According to ML-r2SCAN+U, Co₃Al₂S₆ in P2₁2₁2 has a formation energy per atom of -0.8 eV/atom. At the ML-r2SCAN+rVV10 level, tetragonal CdGeAs₂ (110) covered by cubic CaO (100) (remark: this method failed a lab check) shows a work of separation W_sep of 0.5 J m-2. At the ML-r2SCAN level, Cu₁₀Mn₉Ti₃Ta₂ in Cmm2 shows a bulk modulus of 122 GPa. At the ML-r2SCAN level, K₂Sn₄GeBiAs in Pmm2 shows a bare plasma frequency ω_pl of 2.0 eV. At the ML-r2SCAN+rVV10 level, Zn₂TeS in R3m shows a bulk modulus of 64 GPa. At the ML-r2SCAN+rVV10 level, monolayer Bi2Se3 on Sb(01-12) shows a W_ad (unrelaxed) of 0.3 J m-2. According to ML-r2SCAN+rVV10, Sm₂O₂Se in P3̄m1 (remark: 4f levels left out) has an estimated energy band gap of 2.5 eV. At the ML-r2SCAN+rVV10 level, Sr₃Te₂Se in P3̄m1 shows a hole effective mass of 0.7 m0. According to ML-r2SCAN, the Zr_Lu + Lu_Zr antisite pair in ZrLu₂N₃ in I4/mmm (charge: 0) has an energy required to interchange two atoms on nearby lattice sites of -0.2 eV. At the ML-r2SCAN level, the CuPdLa₂ (103) surface in P4/mmm shows a surface energy σ of 0.9 J m-2. According to ML-r2SCAN, YAl₂ in P6/mmm has a bulk modulus of 77 GPa. According to ML-r2SCAN, the HgNa₂SiSe₄ (010) surface in Pmn2₁ has a surface energy σ of 0.2 J m-2.